Machine-learning estimates, not calculations

- P6/mmm YB2(11-20) on I-42m Cu2WS4(001): ML-estimated r2SCAN+rVV10 (remark: this method failed a lab check: work of separation) ideal work of separation (W_sep) 1.59 J m⁻²
- orthorhombic NiB(010) on a cubic TiC(100) substrate: ML-estimated r2SCAN+rVV10 ideal work of separation (W_sep) 2.58 J m⁻²
- tetragonal CsAuCl3(112) on a rhombohedral BaTiF6(10-10) substrate: ML-estimated r2SCAN+rVV10 ideal work of separation (W_sep) 0.16 J m⁻²
- AgMg(110) coating on TiO2(101) (rutile structure): ML-estimated r2SCAN+rVV10 (remark: this method failed a lab check: a work of adhesion's change between two substrates) separation work 1.48 J m⁻²
- orthorhombic ScSi(010) on a monoclinic Bi2Se3O10(110) substrate: ML-estimated r2SCAN+rVV10 (remark: this method failed a lab check: work of separation) ideal work of separation (W_sep) 2.45 J m⁻²
- trigonal Ti6O(0001) on a cubic TiN(100) substrate: ML-estimated r2SCAN+rVV10 ideal work of separation (W_sep) 3.11 J m⁻²
- orthorhombic MoGe2(001) on a hexagonal Pm(0001) substrate: ML-estimated r2SCAN+rVV10 ideal work of separation (W_sep) 3 J m⁻²
- cubic LaNi2(100) on a HfO2(110) (Pca21) substrate: ML-estimated r2SCAN+rVV10 (remark: this method failed a lab check: work of separation) ideal work of separation (W_sep) 1.98 J m⁻²
- rhombohedral Bi(01-12) on an orthorhombic AlTaO4(010) substrate: ML-estimated r2SCAN+rVV10 (remark: this method failed a lab check: work of separation) ideal work of separation (W_sep) 0.45 J m⁻²
- cubic TiTc(100) on a cubic ScF3(100) substrate: ML-estimated r2SCAN+rVV10 (remark: this method failed a lab check: work of separation) ideal work of separation (W_sep) 0.58 J m⁻²
- tetragonal YB4(100) on a hexagonal TaSi2(10-11) substrate: ML-estimated r2SCAN+rVV10 ideal work of separation (W_sep) 2.45 J m⁻²
- hexagonal SrIn2P2(0001) on a cubic SrF2(111) substrate: ML-estimated r2SCAN+rVV10 ideal work of separation (W_sep) 0.36 J m⁻²
- Pm-3m SrTl(110) on F-43m CdS(110): ML-estimated r2SCAN+rVV10 (remark: this method failed a lab check: work of separation) ideal work of separation (W_sep) 1.41 J m⁻²
- cubic Li2Te(110) on a monoclinic ZnWO4(010) substrate: ML-estimated r2SCAN+rVV10 ideal work of separation (W_sep) 0.54 J m⁻²
- trigonal Ta2C(01-11) on an orthorhombic Ni2Si(100) substrate: ML-estimated r2SCAN+rVV10 ideal work of separation (W_sep) 3.99 J m⁻²
- cubic Nb3Al2C(110) on a tetragonal Pt2Si(100) substrate: ML-estimated r2SCAN+rVV10 ideal work of separation (W_sep) 3.79 J m⁻²